Estimated by a model fitted to DFT

ML-r2SCAN meta-GGA predicts that diffusion of interstitial Mo in tetragonal SrTiO$_{3}$ (+2 charge state) has a migration barrier of 1.64 eV. ML-HSE06 hybrid DFT predicts that the Ge–Cu complex ($\mathrm{Ge_{C}}$–$\mathrm{Cu_{i}}$) in 4H-SiC has a binding energy for $\mathrm{Ge_{C}}^{×}$ + $\mathrm{Cu_{i}}$′ ⇌ ($\mathrm{Ge_{C}}$-$\mathrm{Cu_{i}}$)′ (> 0 is attractive) of 0.26 eV.